Estimates, from a fitted model

# ML-estimated formation enthalpy per atom [eV/atom]; ML-estimated melting point [K]
Na2ZnH4 = -0.22 559
PrFeO4 (praseodymium iron oxide) = -2.43 1542
Ge21Pt8 = -0.29 1001
intermetallic Al3Co = -0.40 1383
RbAsO3 = -1.78 932
Sm0.97Nd0.03CoO2.982 (samarium neodymium cobalt oxide) = -2.61 2064
intermetallic V8Ir = -0.24 2043
Ta2Te5 (tantalum telluride) = -0.38 1413
intermetallic Al2Pd = -0.65 1518
Hf0.63Ce0.37O2 (hafnium cerium oxide) = -3.77 2386
Ag2CS3 = -0.03 786
Sn4B = 0.00 681
ZnCl (zinc chloride) = -1.16 563
Cs2Hg2Pd3Br18 (cesium mercury palladium bromide) = -0.69 574
Cs3MoO3N = -1.72 1051
intermetallic MgRu2 = -0.01 1718
intermetallic NbPd2 = -0.37 1915
intermetallic Ag4Zr = -0.08 1257
OsTe3 = -0.21 1438
V3B6Pt4 = -0.48 1771
S5Ge3 = -0.41 842
NaDyF4 (sodium dysprosium fluoride) = -4.00 1196
PtSb3 (platinum antimonide) = -0.41 1195
Er1.3Mn0.7O3 (erbium manganese oxide) = -3.31 2214